Estimates for ideal, clean interfaces

{"formula": "Fm-3m Ca(110)/Fm-3m Cu(110)", "xc": "estimated r2SCAN+rVV10", "work of interfacial separation [J/m2]": 2.3}